| Compound | Method | Remark | Result |
|---|---|---|---|
| Hg0.3125Zn0.6875Se/InP on InP(001) | ML-HSE06 with spin–orbit coupling | this method failed a lab check | valence band offset ΔE<sub>v</sub> (positive if lower in InP) -0.06 eV |
| ZnCdSe (Zn content 18.75%)/InP heterojunction on a (110) InAs substrate | ML-HSE06 with spin–orbit coupling | this method failed a lab check | valence band offset ΔE<sub>v</sub> (positive if lower in InP) -0.49 eV |
| GaPSb (Sb content 31.25%)/AlGaAs (Al content 68.75%) heterojunction on a (001) GaAs substrate | ML-HSE06 with spin–orbit coupling | this method failed a lab check | valence band offset ΔE<sub>v</sub> (positive if lower in Al<sub>0.6875</sub>Ga<sub>0.3125</sub>As) 0.58 eV |
| In<sub>0.3125</sub>Ga<sub>0.6875</sub>As<sub>0.5625</sub>P<sub>0.4375</sub>/InGaAs (In content 18.75%) heterojunction on a (001) In<sub>0.0625</sub>Ga<sub>0.9375</sub>As substrate | ML-HSE06 with spin–orbit coupling | this method failed a lab check | valence band offset ΔE<sub>v</sub> (positive if lower in In<sub>0.1875</sub>Ga<sub>0.8125</sub>As) -0.20 eV |
| In0.75Al0.25P/Si on InP(001) | ML-HSE06 with spin–orbit coupling | this method failed a lab check | valence band offset ΔE<sub>v</sub> (positive if lower in Si) -0.49 eV |
| AlAsP (P content 75%)/In<sub>0.3125</sub>Al<sub>0.6875</sub>As<sub>0.375</sub>Sb<sub>0.625</sub> heterojunction on a (001) InP substrate | ML-HSE06 with spin–orbit coupling | this method failed a lab check | valence band offset ΔE<sub>v</sub> (positive if lower in In<sub>0.3125</sub>Al<sub>0.6875</sub>As<sub>0.375</sub>Sb<sub>0.625</sub>) -0.93 eV |
| InGaAs (In content 68.75%)/In<sub>0.25</sub>Al<sub>0.75</sub>As<sub>0.875</sub>P<sub>0.125</sub> heterojunction on a (001) InP substrate | ML-HSE06 with spin–orbit coupling | this method failed a lab check | valence band offset ΔE<sub>v</sub> (positive if lower in In<sub>0.25</sub>Al<sub>0.75</sub>As<sub>0.875</sub>P<sub>0.125</sub>) 0.38 eV |
| AlGaN (Al content 18.75%)/InGaN (In content 25%) heterojunction on a (10−10) ZnO substrate | ML-HSE06 with spin–orbit coupling | this method failed a lab check | valence band offset ΔE<sub>v</sub> (positive if lower in In<sub>0.25</sub>Ga<sub>0.75</sub>N) -0.28 eV |
| Hg<sub>0.5625</sub>Cd<sub>0.3125</sub>Mg<sub>0.125</sub>S<sub>0.375</sub>Se<sub>0.625</sub>/InAlP (In content 75%) heterojunction on a (001) GaAs<sub>0.1875</sub>Sb<sub>0.8125</sub> substrate | ML-HSE06 with spin–orbit coupling | this method failed a lab check | valence band offset ΔE<sub>v</sub> (positive if lower in In<sub>0.75</sub>Al<sub>0.25</sub>P) -0.24 eV |
| Cd<sub>0.4375</sub>Mg<sub>0.5625</sub>S<sub>0.4375</sub>Te<sub>0.5625</sub>/ZnTe heterojunction on a (001) ZnTe substrate | ML-HSE06 with spin–orbit coupling | this method failed a lab check | valence band offset ΔE<sub>v</sub> (positive if lower in ZnTe) -0.63 eV |
| GaAsSb (Sb content 62.5%)/AlGaAs (Al content 50%) heterojunction on a (001) InP substrate | ML-HSE06 with spin–orbit coupling | this method failed a lab check | valence band offset ΔE<sub>v</sub> (positive if lower in Al<sub>0.5</sub>Ga<sub>0.5</sub>As) 0.64 eV |
| In<sub>0.375</sub>Ga<sub>0.625</sub>As<sub>0.875</sub>Sb<sub>0.125</sub>/Al<sub>0.9375</sub>Ga<sub>0.0625</sub>As<sub>0.625</sub>Sb<sub>0.375</sub> heterojunction on a (001) InP substrate | ML-HSE06 with spin–orbit coupling | this method failed a lab check | valence band offset ΔE<sub>v</sub> (positive if lower in Al<sub>0.9375</sub>Ga<sub>0.0625</sub>As<sub>0.625</sub>Sb<sub>0.375</sub>) 0.23 eV |
| AlGaAs (Al content 87.5%)/GaP heterojunction on a (001) AlP substrate | ML-HSE06 with spin–orbit coupling | this method failed a lab check | valence band offset ΔE<sub>v</sub> (positive if lower in GaP) 0.14 eV |
| InP/AlSb heterojunction on a (001) AlP<sub>0.3125</sub>Sb<sub>0.6875</sub> substrate | ML-HSE06 with spin–orbit coupling | this method failed a lab check | valence band offset ΔE<sub>v</sub> (positive if lower in AlSb) -0.78 eV |
| Al0.0625Ga0.9375As0.5625Sb0.4375/In0.5625Al0.3125Ga0.125P on InP(001) | ML-HSE06 with spin–orbit coupling | this method failed a lab check | valence band offset ΔE<sub>v</sub> (positive if lower in In<sub>0.5625</sub>Al<sub>0.3125</sub>Ga<sub>0.125</sub>P) 0.79 eV |
| CdSe/Al<sub>0.25</sub>Ga<sub>0.75</sub>As<sub>0.125</sub>Sb<sub>0.875</sub> heterojunction on a (001) InP substrate | ML-HSE06 with spin–orbit coupling | this method failed a lab check | valence band offset ΔE<sub>v</sub> (positive if lower in Al<sub>0.25</sub>Ga<sub>0.75</sub>As<sub>0.125</sub>Sb<sub>0.875</sub>) -1.40 eV |
| AlGaSb (Al content 12.5%)/In<sub>0.8125</sub>Al<sub>0.1875</sub>As<sub>0.75</sub>Sb<sub>0.25</sub> heterojunction on a (001) In<sub>0.9375</sub>Ga<sub>0.0625</sub>As substrate | ML-HSE06 with spin–orbit coupling | this method failed a lab check | valence band offset ΔE<sub>v</sub> (positive if lower in In<sub>0.8125</sub>Al<sub>0.1875</sub>As<sub>0.75</sub>Sb<sub>0.25</sub>) 0.41 eV |
| InAlP (In content 68.75%)/AlAsSb (Sb content 25%) heterojunction on a (001) In<sub>0.25</sub>Ga<sub>0.75</sub>As substrate | ML-HSE06 with spin–orbit coupling | this method failed a lab check | valence band offset ΔE<sub>v</sub> (positive if lower in AlAs<sub>0.75</sub>Sb<sub>0.25</sub>) -0.46 eV |
| Zn<sub>0.375</sub>Cd<sub>0.625</sub>S<sub>0.0625</sub>Se<sub>0.9375</sub>/In<sub>0.8125</sub>Ga<sub>0.1875</sub>As<sub>0.5</sub>Sb<sub>0.5</sub> heterojunction on a (001) InP substrate | ML-HSE06 with spin–orbit coupling | this method failed a lab check | valence band offset ΔE<sub>v</sub> (positive if lower in In<sub>0.8125</sub>Ga<sub>0.1875</sub>As<sub>0.5</sub>Sb<sub>0.5</sub>) -1.49 eV |
| Zn<sub>0.625</sub>Cd<sub>0.375</sub>S<sub>0.375</sub>Te<sub>0.625</sub>/Al<sub>0.625</sub>Ga<sub>0.375</sub>As<sub>0.25</sub>Sb<sub>0.75</sub> heterojunction on a (001) InP substrate | ML-HSE06 with spin–orbit coupling | this method failed a lab check | valence band offset ΔE<sub>v</sub> (positive if lower in Al<sub>0.625</sub>Ga<sub>0.375</sub>As<sub>0.25</sub>Sb<sub>0.75</sub>) -0.71 eV |
| Cd<sub>0.5</sub>Mg<sub>0.5</sub>S<sub>0.9375</sub>Se<sub>0.0625</sub>/AlAs heterojunction on a (001) AlP substrate | ML-HSE06 with spin–orbit coupling | this method failed a lab check | valence band offset ΔE<sub>v</sub> (positive if lower in AlAs) -1.47 eV |
| AlGaP (Al content 68.75%)/InAlAs (In content 31.25%) heterojunction on a (001) AlP substrate | ML-HSE06 with spin–orbit coupling | this method failed a lab check | valence band offset ΔE<sub>v</sub> (positive if lower in In<sub>0.3125</sub>Al<sub>0.6875</sub>As) -0.84 eV |
| SiSn (Sn content 12.5%)/InAlP (In content 18.75%) heterojunction on a (001) GaAs substrate | ML-HSE06 with spin–orbit coupling | this method failed a lab check | valence band offset ΔE<sub>v</sub> (positive if lower in In<sub>0.1875</sub>Al<sub>0.8125</sub>P) 0.88 eV |
| InAs/In<sub>0.375</sub>Al<sub>0.625</sub>As<sub>0.6875</sub>Sb<sub>0.3125</sub> heterojunction on a (110) InP<sub>0.9375</sub>Sb<sub>0.0625</sub> substrate | ML-HSE06 with spin–orbit coupling | this method failed a lab check | valence band offset ΔE<sub>v</sub> (positive if lower in In<sub>0.375</sub>Al<sub>0.625</sub>As<sub>0.6875</sub>Sb<sub>0.3125</sub>) 0.07 eV |
| InGaAs (In content 87.5%)/Al<sub>0.0625</sub>Ga<sub>0.9375</sub>As<sub>0.1875</sub>Sb<sub>0.8125</sub> heterojunction on a (001) InP substrate | ML-HSE06 with spin–orbit coupling | this method failed a lab check | valence band offset ΔE<sub>v</sub> (positive if lower in Al<sub>0.0625</sub>Ga<sub>0.9375</sub>As<sub>0.1875</sub>Sb<sub>0.8125</sub>) -0.55 eV |
| InAs/InGaP (In content 75%) heterojunction on a (001) InP substrate | ML-HSE06 with spin–orbit coupling | this method failed a lab check | valence band offset ΔE<sub>v</sub> (positive if lower in In<sub>0.75</sub>Ga<sub>0.25</sub>P) 0.49 eV |
| InGaN (In content 6.25%)/AlGaN (Al content 50%) heterojunction on a (10−10) GaN substrate | ML-HSE06 with spin–orbit coupling | this method failed a lab check | valence band offset ΔE<sub>v</sub> (positive if lower in Al<sub>0.5</sub>Ga<sub>0.5</sub>N) 0.35 eV |
| AlGaN (Al content 6.25%)/InAlN (In content 31.25%) heterojunction on a (0001) GaN substrate | ML-HSE06 with spin–orbit coupling | this method failed a lab check | valence band offset ΔE<sub>v</sub> (positive if lower in In<sub>0.3125</sub>Al<sub>0.6875</sub>N) -0.05 eV |
| GaAsSb (Sb content 50%)/InGaSb (In content 18.75%) heterojunction on a (001) AlAs<sub>0.375</sub>Sb<sub>0.625</sub> substrate | ML-HSE06 with spin–orbit coupling | this method failed a lab check | valence band offset ΔE<sub>v</sub> (positive if lower in In<sub>0.1875</sub>Ga<sub>0.8125</sub>Sb) -0.39 eV |
| CdS0.375Se0.625/In0.3125Al0.5625Ga0.125As0.4375Sb0.5625 on In0.7Al0.3As(001) | ML-HSE06 with spin–orbit coupling | this method failed a lab check | valence band offset ΔE<sub>v</sub> (positive if lower in In<sub>0.3125</sub>Al<sub>0.5625</sub>Ga<sub>0.125</sub>As<sub>0.4375</sub>Sb<sub>0.5625</sub>) -1.27 eV |
| In0.125Al0.875N/In0.1875Al0.8125N on GaN(0001) | ML-HSE06 with spin–orbit coupling | this method failed a lab check | valence band offset ΔE<sub>v</sub> (positive if lower in In<sub>0.1875</sub>Al<sub>0.8125</sub>N) -0.16 eV |
| Ge/SiGe (Ge content 50%) heterojunction on a (001) Si<sub>0.875</sub>Sn<sub>0.125</sub> substrate | ML-HSE06 with spin–orbit coupling | this method failed a lab check | valence band offset ΔE<sub>v</sub> (positive if lower in Si<sub>0.5</sub>Ge<sub>0.5</sub>) 0.49 eV |